## ScRuAl (P4/nmm), (001) surface, from the bulk band edges
ML-HSE06 hybrid DFT results
E_vac − E_VBM: 3.6 eV

## cesium fluoride (P6_3/mmc)
ML-r2SCAN meta-GGA results
electron effective mass m*: 0.4 m_0

## AlTiMo3O8 (P63mc)
ML-r2SCAN+U results
formation energy: -2.5 eV atom⁻¹

## DyRuSi (Pnma), (010) surface
an ML model of the study of adsorption in HSE06+D4 (starting from r2SCAN's structures) results
ΔE_ads of H (HSE06-D4): -1.1 eV